Estimates, from a fitted model

ML-estimated bulk modulus [GPa]:
Sb12S = 37.9
PbGeWO$_{6}$ = 95
B$_{2}$Ti$_{2}$O$_{7}$ = 108
BiCr3(AlO3)4 = 220
ZnN$_{2}$ = 80
P63/mmc Ta2MgC = 183
Au$_{0.82}$Fe$_{0.18}$ = 153
Hf$_{4}$AlN$_{3}$ = 219